ML-r2SCAN+rVV10 gives Mn₂SeO₆ (P3m1, No. 156) a modulus of rigidity (G) of 34 GPa.